Estimated by a model fitted to DFT

3C-SiC, complex of one Cr atom in an interstitial position and N substituting for C at nearest-neighbour separation by ML-predicted HSE06 (remark: shallow levels aren't counted) => transition level above valence band (+3/+2) 0.33 eV